# Estimates from a network trained on simulations for known or invented materials

Crystal & Method & Remark & Zero-frequency dielectric constant \\
\hline
amorphous P38Ga36Co26 oxide & ML-r²SCAN & a learned potential made the glass & 7.4 \\